Output of a DFT surrogate for possibly hypothetical materials

When Y2O2Te (space group I4/mmm) is calculated with an ML model of an optimally tuned hybrid with spin-orbit coupling, the estimated Eg is 2.01 eV.
We ran ML-r2SCAN meta-GGA on LaNi2Mg (space group I4/mmm) and found that its estimated Eg is 0.00 eV.
When BaAl2Ge (space group P4mm) is calculated with ML-r2SCAN meta-GGA, the elastic shear modulus is 34.9 GPa.
When Ta2CGe2 (space group R-3m) is calculated with ML-rev-vdW-DF2, the formation energy from the elements is -0.31 eV per atom.
We ran ML-r2SCAN meta-GGA on SrAg2GaF8 (space group P2/m) and found that its elastic shear modulus is 14.9 GPa.
We ran ML-DD-RSH-CAM on F on the Te site (FTe) in Ba6TeS5 (space group P-31m) (remark: further charges may be stable) and found that its (1+/0) level relative to the valence band maximum is 3.10 eV.
When the (2-1-11) surface of V3Ni6Pt2Pb (space group P-31m) is calculated with ML-r2SCAN meta-GGA, the E_surf is 1.60 J/m2.
When CsRbLa2H16N8 (space group C2/c) is calculated with ML-r2SCAN meta-GGA, the me* is 0.58 m_0.
We ran ML-r2SCAN with HSE06's shift on amorphous Si58Ca42 oxynitride with 45% N (remark: a learned potential made the glass; this method failed a lab check) and found that its estimated Tauc bandgap Eg is 4.91 eV.
We ran ML-r2SCAN+rVV10 on NdMgIn2Sb3Te10 (space group I-42m) (temperature: 300) and found that its isotope-pure κph at T = 300 K, averaged over directions (BTE, r2SCAN) is 0.60 W/m-K.
We ran ML-HSE06 + SOC on the interface of In0.625Al0.375As0.25P0.75 with AlAs on a (110) Ge0.875Sn0.125 substrate (remark: this method failed a lab check) and found that its CBO (AlAs relative to In0.625Al0.375As0.25P0.75) is 0.01 eV.
We ran ML-r2SCAN with HSE06 band edges on a Sc vacancy (VSc) in ScCoO3 perovskite (remark: further charges may be stable) and found that its (0/1−) level relative to the valence band maximum is 1.49 eV.
When F on the O site (FO) in CaMgMo2O6 (space group C2/c) is calculated with ML-HSE06 hybrid DFT (remark: further charges may be stable), the (1+/0) level relative to the valence band maximum is 1.35 eV.
We ran ML-r2SCAN+rVV10 on a-Ti0.41Si0.33Mg0.26O1.119N0.414 (remark: a learned potential made the glass) and found that its mass density is 3.33 g/cm3.
When Ba24AlV7O40 (space group I-4m2) is calculated with ML-r2SCAN+U, the hole effective mass mh* is 15.8 m_0.
When Ta2AlC/AlGaSb2(001) is calculated with ML-r2SCAN with HSE06 band edges (remark: this method failed a lab check), the n-type SBH is 0.35 eV.
We ran ML-r2SCAN with HSE06's shift on amorphous Nb92Hf8 oxide (remark: a learned potential made the glass; this method failed a lab check) and found that its estimated Tauc bandgap Eg is 4.16 eV.
We ran ML-HSE06 hybrid DFT on C14H6BiClN2O4 (space group P-1) and found that its estimated Eg is 3.11 eV.
We ran ML-r2SCAN+rVV10 on BL NaNbCl6 (remark: this method failed a lab check) and found that its work of separation is 0.219 J/m2.
We ran ML-HSE06 hybrid DFT on CaCd(CO3)2 (space group R-3) and found that its ion-clamped dielectric constant is 2.79.
When GeBi2W6 (space group Cmme) is calculated with ML-r2SCAN meta-GGA, the elastic shear modulus is 40.2 GPa.
When amorphous As49Sb14Ge37 is calculated with an ML model of a learned potential, the mass density is 5.08 g/cm3.
We ran ML-r2SCAN with HSE06 band edges on N on the O site (NO) in Sr4MoO6 (space group C2/c) (remark: further charges may be stable) and found that its (0/1−) level relative to the valence band maximum is 1.01 eV.
We ran ML-r2SCAN meta-GGA on PdSn4/GaP(110) and found that its energy per unit interface area is 0.74 J/m2.